These calculated values have been blurred a little, so none is exact

- monoclinic HfO2, Al on Hf's site next to Ta on Hf's site: approximate HSE06 reaction energy gain for Al_Hf(-1) + Ta_Hf(+1) → Al_Hf–Ta_Hf(0) 0.61 eV